compound; space group; functional; imaginary part of the interband dielectric function at 1 eV
Ba3MgCuAu2In2; Amm2; ML-r²SCAN; 32